Machine-learning estimates, not calculations

* HfZrO4 (Pc), Si migration by the interstitial mechanism, ordered ferroelectric, charge 0: ML-HSE06 long-range migration barrier 1.19 eV
* wurtzite GaN, Mo_Ga substitutional defect paired with Sr at a site normally held by Ga at nearest-neighbour distance: ML-estimated HSE06 complex binding energy, Mo_Ga(0) + Sr_Ga(-1) → Mo_Ga–Sr_Ga(-1) 0.2 eV
* wurtzite AlN, first-neighbour pair formed by substitutional Zr on the Al site and the O_N substitutional defect: ML-predicted HSE06 equilibrium binding energy at the valence band's top -0.6 eV
* monoclinic ZrO2, Ti-on-Zr substitution with Fe occupying one Zr site as its nearest neighbour: estimated HSE06 (remark: shallow levels aren't counted) energy of the -1/-2 transition below the conduction band bottom 1.91 eV
* rutile TiO2 (P42/mnm), As at a site normally held by Ti paired with Mo on the Ti sublattice at nearest-neighbour distance: surrogate HSE06 pair binding energy (As_Ti(+1) + Mo_Ti(+2) → As_Ti–Mo_Ti(+3)) 0.09 eV
* Si2N2O (Cmc21), diffusing Mn interstitials [+1], orthorhombic: ML-estimated r2SCAN migration barrier 0.31 eV
* C, mobile interstitial Ti [+2], diamond-cubic: ML-predicted HSE06 migration barrier 2.37 eV
* SiC (F-43m), vacancy-mediated Cu diffusion, 3C, on Si's site, paired with a vacancy of Si, charge 0: ML-predicted r2SCAN rate-limiting migration barrier 4.14 eV